According to ML-r2SCAN+rVV10, Fm-3m nickel(111) on top of P4<sub>2</sub>/mnm chromium dioxide (110) has a junction contact potential of -1.1 eV.
At the ML-r2SCAN+rVV10 level, SrAgScSe3 (space group P21/m) shows a largest phonon DOS gap of 1 cm-1.